# ML estimates for possibly hypothetical materials (not first-principles results)

We ran ML-r2SCAN on PdS2 (space group Fd-3m) (at 300 K) and found that its lattice contribution to thermal conductivity in the isotopically pure limit is 24.5 W/(m·K).

When Ba₃In₂O₁₂Zr₃ (space group P6̄2m) is calculated with ML-HSE06, the heat of formation is -2.87 eV/atom.

We ran an ML model of the study of adsorption in HSE06 (starting from r²SCAN's structures) on the (110) surface of Rh3P (space group Pnma) and found that its energy of oxygen adsorption with the Heyd–Scuseria–Ernzerhof (HSE06) functional is 0.55 eV.

We ran an ML model of a dielectric-dependent hybrid with spin–orbit coupling on the β-Al₀.₅In₀.₅GaO₃/β-AlGaO₃ interface, pseudomorphic on β-Al₀.₂₅Ga₁.₇₅O₃(010) (remark: this method failed a lab check) and found that its valence band offset Ev(first layer) − Ev(second layer) is 0.25 eV.